Approximate values: calculated results with some random noise added.

Estimated binding energy (positive if they attract) (Te_As(+1) + v_As(-1) → Te_As–v_As(0)) for Te on As's site next to a vacancy of As in zinc-blende GaAs (F-43m) (remark: the host may rearrange around Te_As–v_As(0); Te_As–v_As can rearrange into a lower defect; v_As can rearrange into a lower defect) (approximate HSE06): about 0.81 eV.
Our approximate HSE06 estimate of the transition level below conduction band (0/-1) for N_O–Y_Ge in alpha-quartz germanium(IV) oxide (#152) (remark: N_O–Y_Ge can rearrange into a lower defect) is about 2.34 eV.
Within the approximate HSE06 with spin–orbit coupling approximation, the segregation energy from the bulk for P for Si in the film (site 4, with 5 Ti and 3 Si as neighbours) at a contact of amorphous Ti0.50Si0.50 on Si, sample 14 takes the value -0.93 eV.
For the Cu Σ11(113) grain boundary with C at interstitial sites 1 and 3, we find the approximate r²SCAN (Ansatz, relaxing) segregation energy per defect to be -0.5 eV.
Density functional theory with approximate HSE06 puts the metastable transition level below conduction band (-1/-2) for N on O's site next to Zr on La's site in hexagonal La2O3 (P-3m1) at 0.63 eV.
For the activation energy of diffusion of the Au–vacancy pair moving on the Al sublattice in fcc aluminium, approximate r2SCAN yields 1.26 eV.
